Estimates for ideal, clean interfaces

Formula  Functional  Work of separation [J/m²]
C2/m Pt3Si(11-1) on P63/mmc Ti3AlC2(0001)  ML-predicted r2SCAN+rVV10  5.1